Properties predicted by machine learning for possibly hypothetical materials:

When AlPd2Mg (P4/mmm) is calculated with ML-r2SCAN, the Debye temp. is 332 K. When Sn2TlI5 (I4/mcm) is calculated with ML-r2SCAN+rVV10, the Debye temp. is 129 K. We ran ML-r2SCAN+rVV10 on La4In2CuAg (I-42m) and found that its Debye temp. is 167 K. We ran ML-r2SCAN on Ga3Pt2Y2Si (Cm) and found that its Debye temp. is 335 K.